Estimated by a model fitted to DFT

When a film of NbB(001) on Sn(101) is calculated with ML-predicted r2SCAN+rVV10, the interface separation energy is 2.6 J m⁻². When P63/mcm Hf5Si3(10-10) on P-43m Cu3NbSe4(110) is calculated with ML-predicted r2SCAN+rVV10 (remark: this method failed a lab check: work of separation), the interface separation energy is 2.3 J m⁻². We ran ML-predicted r2SCAN+rVV10 on a film of RhSi(100) on NaI(100) (remark: this method failed a lab check: work of separation) and found that its interface separation energy is 0.7 J m⁻². When a film of YMg(110) on TiH<sub>2</sub>(112) is calculated with ML-predicted r2SCAN+rVV10, the interface separation energy is 2.1 J m⁻². We ran ML-predicted r2SCAN+rVV10 on a film of hexagonal Co(10-10) on TiCoSb(110) (remark: this method failed a lab check: work of separation) and found that its interface separation energy is 3.4 J m⁻². We ran ML-predicted r2SCAN+rVV10 on K(110) on Sr-ended SrSnO3(010) (orthorhombic perovskite structure) (remark: this method failed a lab check: a work of adhesion's change between two substrates) and found that its work of interfacial separation per unit area is 0.5 J m⁻². When a film of Ti<sub>5</sub>Te<sub>4</sub>(100) on cubic CdS(110) is calculated with ML-predicted r2SCAN+rVV10 (remark: this method failed a lab check: work of separation), the interface separation energy is 0.3 J m⁻². We ran ML-predicted r2SCAN+rVV10 on P42/mnm RuO2(100) on F-43m AgI(110) (remark: this method failed a lab check: work of separation) and found that its interface separation energy is 0.6 J m⁻². When a film of NbSb<sub>2</sub>(10-1) on Rh(110) is calculated with ML-predicted r2SCAN+rVV10, the interface separation energy is 3.4 J m⁻². When a film of NbGe<sub>2</sub>(0001) on Li(111) is calculated with ML-predicted r2SCAN+rVV10, the interface separation energy is 2 J m⁻². We ran ML-predicted r2SCAN+rVV10 on P63/mmc Ti2AlN(10-10) on P63/mmc MoSe2(0001) (remark: this method failed a lab check: work of separation) and found that its interface separation energy is 0.7 J m⁻². We ran ML-predicted r2SCAN+rVV10 on a film of CdZnTe<sub>2</sub>(112) [zincblende (110)] on AlSb(110) and found that its interface separation energy is 1.2 J m⁻².